Task: estimate the ML-r2SCAN and HSE06 result for CrCsAs2S7 (C2).
Answer: total infrared absorption intensity 2437 km/mol